However they are worded, all statements below give machine-learned estimates of the named method's results, not calculations or measurements. Some random noise has been added.

In ML-predicted r2SCAN, the segregation energy per dopant atom associated with an interstitial Ni atom at the junction of Be (hcp) and Ge(110) (remark: an idealized interface) is -1.68 eV.
Based on ML-predicted r2SCAN, the separation energy per unit area (after relaxation, impurity kept on the side that minimizes the energy) for an overlayer of Au(111) on Co-ended FeSi-type CoSi(111) with B at 2/3 monolayer coverage at the buried interface (remark: not checked against measurements) is estimated at 1.26 J/m².
ML-predicted HSE06 trap binding energy (last interstitial only, all species neutral, positive if trapped) for the complex formed when Au at an interstitial site joins the BiV complex in silicon: 4.52 eV.
The entry for germanium containing a single Na interstitial attached to a dopant-vacancy complex of composition NV (remark: all defects neutral) records the ML-predicted HSE06 stepwise interstitial binding energy as 2.7 eV.
For the pair binding energy (energy of the isolated neutral defects minus that of the neutral pair) for a defect pair in SiGe (F-43m) with Cr on the Si sublattice next to Au at an interstitial site, the ML-predicted HSE06 value is 2.6 eV.
The neutral-state binding energy that ML-predicted HSE06 assigns to one Na atom in an interstitial position adjacent to Zr at an interstitial site in SiGe (F-43m) is 0.8 eV.
Result for S on a host lattice site at an interface site in the ErSb/SiGe(110) stack (remark: an idealized interface), ML-predicted r2SCAN level, best-site segregation energy (interface minus semiconductor interior): -3.1 eV.
Property: relaxed interfacial work of separation; system: a film of TiN(001) on Ta-ended 211 MAX-type Ta2AlC(0001) with an amount of O equivalent to 0.59 ML at the interface (remark: not checked against measurements); ML-predicted r2SCAN value: 0.76 J/m2.
Estimated defect-pair binding energy for substitutional Bi on the O site next to Cl occupying one O site in rutile GeO2 (remark: all defects neutral) (ML-predicted HSE06): 0.64 eV.
The ML-predicted HSE06 data give the neutral complex binding energy for the defect formed when a single O vacancy captures an extra Hf atom between lattice sites in wurtzite BeO as 1.53 eV.
System: interstitial Li next to an extra Ag atom between lattice sites in ZnO (P63mc); functional: ML-predicted HSE06; defect binding energy (pair and separate parts all uncharged, positive means bound): 0.7 eV.
Within ML-predicted HSE06, the total binding energy (neutral cluster relative to all its separate neutral parts, positive if bound) for a monovacancy with two Bi and one Mg substituted in its first shell in Si (Fd-3m) comes to 5.96 eV.
We consider K(110) on TiC(110) (rock salt structure) with 4.2e14 H atoms per square centimetre trapped beneath the film (remark: this method has passed no lab check, and failed one on pairs that react), for which the ML-predicted r2SCAN+rVV10 relaxed work of separation is 0.9 J/m2.
With ML-predicted HSE06, the cluster binding energy (isolated neutral vacancy and dopants minus the neutral cluster) for a cluster of four Ge substituted next to a vacancy in Si (Fd-3m) is 1.6 eV.
Method: ML-predicted HSE06; property: pair stabilization energy (energy saved by combining two neutral defects into a neutral complex); structure: interstitial Ni immediately neighbouring Ru at a site normally held by Si in SiGe; value: about 1.4 eV.
Within ML-predicted r2SCAN, the interface segregation energy for a single S atom replacing Si sitting between the TaNi2Ga (relaxed from COD 1522471) film and the Si(110) surface (remark: an idealized interface) comes to -1.72 eV.
ML-predicted r2SCAN relaxed interfacial work of separation for the Ag(111)/spinel-type MgAl2O4(001) interface after the addition of 1.1e15 Cl atoms per square centimetre (remark: not checked against measurements): about 0.1 J/m2.
With the ML-predicted HSE06 functional, the association energy (energy released on pairing, with all species neutral) for the nearest-neighbour configuration of Co at an interstitial site and a single Na atom replacing Cu in cuprite Cu2O works out to 0.7 eV.
